Machine-learning estimates for materials that may not exist (not simulated directly)

We ran ML-r2SCAN+rVV10 with HSE06 band edges on Pb(111) on MgWO4(−111) (wolframite structure) and found that its E_c − E_F at the interface is 0.44 eV. We ran ML-r2SCAN+rVV10 with HSE06 band edges on CuAu (101)/orthorhombic perovskite-structured YAlO₃ (001) and found that its E_c − E_F at the interface is 3.84 eV. When Pt(001) on YF3(001) (β-YF3 structure) is calculated with ML-r2SCAN+rVV10 with HSE06 band edges, the E_c − E_F at the interface is 5.38 eV. We ran ML-r2SCAN+rVV10 with HSE06 band edges on Sb(0001) on WO3(−101) (monoclinic tungsten trioxide structure) and found that its E_c − E_F at the interface is 0.15 eV. When NiAl (110)/orthorhombic perovskite-structured SrSnO₃ (001) is calculated with ML-r2SCAN+rVV10 with HSE06 band edges, the E_c − E_F at the interface is 0.08 eV. When Zn (0001)/Ga₂O₃ (011̄2) (corundum type) is calculated with ML-r2SCAN+rVV10 with HSE06 band edges, the E_c − E_F at the interface is 0.91 eV. When Pt (001)/delafossite-structured CuAlO₂ (011̄2) is calculated with ML-r2SCAN+rVV10 with HSE06 band edges, the E_c − E_F at the interface is 2.23 eV. We ran ML-r2SCAN+rVV10 with HSE06 band edges on Ni(001) on SrF2(110) (fluorite structure) and found that its E_c − E_F at the interface is 3.69 eV. We ran ML-r2SCAN+rVV10 with HSE06 band edges on Tl(0001) on BaO-ended BaZrO3(001) (cubic perovskite structure) and found that its E_c − E_F at the interface is 1.87 eV. We ran ML-r2SCAN+rVV10 with HSE06 band edges on Pt (111)/antifluorite-structured Na₂O (111) and found that its E_c − E_F at the interface is 2.66 eV. We ran ML-r2SCAN+rVV10 with HSE06 band edges on Hf (0001)/SiO₂ (100) (rutile type) and found that its E_c − E_F at the interface is 2.81 eV. When Ta (110)/sinoite-structured Si₂N₂O (110) is calculated with ML-r2SCAN+rVV10 with HSE06 band edges, the E_c − E_F at the interface is 3.62 eV. We ran ML-r2SCAN+rVV10 with HSE06 band edges on Pt (001)/fluorite-structured CeO₂ (111) and found that its E_c − E_F at the interface is 0.96 eV. We ran ML-r2SCAN+rVV10 with HSE06 band edges on Re(0001) on SrMoO4(001) (scheelite structure) and found that its E_c − E_F at the interface is 0.97 eV. We ran ML-r2SCAN+rVV10 with HSE06 band edges on Pb (111)/lithium niobate-structured LiTaO₃ (101̄0) and found that its E_c − E_F at the interface is 1.11 eV. We ran ML-r2SCAN+rVV10 with HSE06 band edges on Ti (0001)/litharge-structured PbO (001) and found that its E_c − E_F at the interface is 0.46 eV. We ran ML-r2SCAN+rVV10 with HSE06 band edges on Al(111) on MgWO4(010) (wolframite structure) and found that its E_c − E_F at the interface is 0.39 eV. We ran ML-r2SCAN+rVV10 with HSE06 band edges on NiAl (110)/B-type pentoxide-structured Nb₂O₅ (111) and found that its E_c − E_F at the interface is 0.39 eV. When TiN(001) on SrMoO4(001) (scheelite structure) is calculated with ML-r2SCAN+rVV10 with HSE06 band edges, the E_c − E_F at the interface is 0.44 eV. When K(110) on CeO2(111) (fluorite structure) is calculated with ML-r2SCAN+rVV10 with HSE06 band edges, the E_c − E_F at the interface is 0.67 eV. When Re(0001) on KBr(001) (rock salt structure) is calculated with ML-r2SCAN+rVV10 with HSE06 band edges, the E_c − E_F at the interface is 2.25 eV. We ran ML-r2SCAN+rVV10 with HSE06 band edges on Cu (001)/pseudobrookite-structured Ta₃N₅ (011) and found that its E_c − E_F at the interface is 0.12 eV. We ran ML-r2SCAN+rVV10 with HSE06 band edges on TiN (001)/Ca-ended orthorhombic perovskite-structured CaZrO₃ (010) and found that its E_c − E_F at the interface is 0.92 eV. When Re(0001) on HfO2(001) (tetragonal zirconia structure) is calculated with ML-r2SCAN+rVV10 with HSE06 band edges, the E_c − E_F at the interface is 2.01 eV.